These calculated values have been blurred a little, so none is exact.

The approximate r²SCAN functional places the transition level above valence band (+1/0) for Cl substituting for C next to B substituting for Si in 4H-silicon carbide (P6$_3$mc) at 2.26 eV.
Approximate HSE predicts the binding energy (positive if they attract) (between neutral defects) for Mg substituting for Al next to Mg substituting for Al in rhombohedral perovskite LAO (remark: the host may rearrange around Mg_Al–Mg_Al(0)) to be about -0.1 eV.
Result for I41/amd HfSiO4(101) on P-4m2 Ga2AsP(112) [zincblende (110)], approximate r²SCAN+rVV10 level, work of separation: about 0.46 J/m².
System: Ge substituting for Si next to C substituting for O in alpha-quartz silicon dioxide (P3$_2$21) (remark: C_O–Ge_Si can rearrange into a lower defect); functional: approximate HSE; binding energy (positive if they attract) (between neutral defects): about 0.43 eV.
Question: For B interstitial migration in zinc-blende ZnS (charge state +3), what is the migration barrier (in all three dimensions) in approximate r²SCAN? Answer: 1.08 eV.
The approximate HSE data give the binding energy (positive if they attract) (between neutral defects) for Cl substituting for O next to Ca substituting for Ga in beta-gallium(III) oxide as about 3.75 eV.
Modelling In_Ge at the GaAs/Ge(001) heterointerface (incorporated dose: 1.55x10^14 at/cm2) with approximate r²SCAN, one finds that the segregation energy (from the interior of Ge) is -0.74 eV.
